Surrogate-model predictions

ML-r2SCAN+rVV10 gives the 413 MAX phase AlTi4N3(0001)/cubic V3Sb(100) interface a work of separation of 3.84 J/m².
ML-r2SCAN+rVV10 predicts that P4/mmm CoPt(001) on Pnma Ir3Si4(100) has a work of separation of 4.31 J/m².
ML-r2SCAN+rVV10 predicts that P63/mmc MoS2(0001) on R-3 MgPdF6(01-12) has a work of separation of 0.28 J/m².
ML-r2SCAN+rVV10 predicts that the cubic GaAs(100)/fluorite CaF2(110) interface has a work of separation of 0.63 J/m².